# Estimates from a network trained on simulations for possibly hypothetical materials (not calculations)

With ML-r2SCAN+rVV10 with HSE06 band edges, we obtain for CdF2(110) on Lu2O3(110) a valence band offset of the film with respect to the substrate of -2.36 eV.
With ML-HSE06, we obtain for triclinic Ag2CuO4 (P-1) an E_form of -0.12 eV per atom.
Calculations on monoclinic TiNb3SiPd3S13 (C2/m) with ML-r2SCAN+rVV10 yield a bulk modulus B0 of 45.6 GPa.
Calculations on the In0.4375Ga0.5625As–Hg0.5Cd0.5S0.6875Se0.3125 heterointerface on InP(001) with ML-HSE06 with spin–orbit coupling (remark: this method failed a lab check) yield a conduction band offset of the second layer with respect to the first layer of -0.44 eV.
With ML-r2SCAN+rVV10 with HSE06 band edges, we obtain for KCl(110) on Ba2ZrS4(001) a valence band offset of the film with respect to the substrate of -2.67 eV.
Calculations on bilayer CoPtTe4 with ML-r2SCAN+rVV10 (remark: this method failed a lab check) yield an ideal work of separation of 0.720 J/m2.
Calculations on orthorhombic BaGaSiN3 (Pmc21) with ML-r²SCAN yield a modulus of rigidity of 81 GPa.
With ML-r²SCAN, we obtain for arsenic in aluminum at 450 K a Gibbs energy of GB segregation of -0.50 eV.
With ML-r2SCAN+U+rVV10, we obtain for trigonal KNiCoBr6 (P312) a mh* of 4.4 mₑ.
With ML-r2SCAN+rVV10, we obtain for a V3Si(111)/ZnTe(110) stack (remark: this method failed a lab check) a work of separation W_sep of 2.08 J/m2.
With ML-r²SCAN, we obtain for Nb4RhC2 (Cmcm) an estimated E_gap of 0.00 eV.
Calculations on the RuAl(110)/MgF2(100) interface with ML-r2SCAN+rVV10 with HSE06 band edges yield an electron injection barrier of 2.78 eV.
Calculations on monoclinic LiPr2TaO6 (P21/c) with ML-r²SCAN yield an E_form of -3.35 eV per atom.
Calculations on Ag7Sb15Te20S58 glass (at.%) with ML-r2SCAN+rVV10 (remark: a learned potential made the glass) yield a formation energy of 0.01 eV per atom.
With ML-r²SCAN, we obtain for tetragonal La6C2Ag (P42/mnm) an electrical resistivity at 300 K of 221 uOhm cm.
Calculations on Al2O3–SiO2–Sc2O3 glass (44.5 mol% Al2O3, 43.8 mol% SiO2, 11.7 mol% Sc2O3) with ML-HSE06 (remark: a learned potential made the glass) yield an estimated band gap including tail states of 5.55 eV.